Surrogate-model predictions

## diamond cubic Si [Fd-3m], interstitial Ni next to interstitial Ni
surrogate HSE results
Eb (energy cost of separating the pair) for neutral defects: 0.12 eV

## 4H-carborundum [P6_3mc], titanium-nitrogen pair (Ti_C–N_i)
ML-predicted HSE results
remark: shallow levels aren't counted
ε(0/-1) − Ev: 2.05 eV

## InGaZnO4 (indium gallium zinc oxide) [P2/m], tin-strontium pair (Sn_Ga–Sr_Ga), alloy in an ordered configuration
estimated HSE results
Eb (energy cost of separating the pair) for Fermi level at the valence band maximum: -0.16 eV

## baddeleyite-type hafnium(IV) oxide, vacancy-chromium pair (V_O–Cr_i)
estimated HSE results
remark: shallow levels aren't counted
ε(0/-1) − Ev: 4.91 eV

## zinc-blende ZnSe [F-43m], interstitial F next to interstitial N
estimated HSE results
remark: shallow levels aren't counted
ε(-1/-2) − Ev: 1.57 eV

## Si2N2O (disilicon dinitride oxide) [Cmc2_1], molybdenum-zinc pair (Mo_Si–Zn_Si)
ML-HSE results
Eb (energy cost of separating the pair) for (Mo_Si–Zn_Si)⁻² formed from Mo_Si⁰ + Zn_Si⁻²: 0.28 eV

## alpha-quartz SiO2 [P3221], N on O's site next to interstitial Cu
ML-HSE results
Eb (energy cost of separating the pair) for (N_O–Cu_i)⁺¹ formed from N_O⁰ + Cu_i⁺¹: 1.33 eV

## bixbyite yttrium sesquioxide [Ia-3], migration of the phosphorus interstitial, charge state +5
surrogate HSE results
migration barrier: 2.8 eV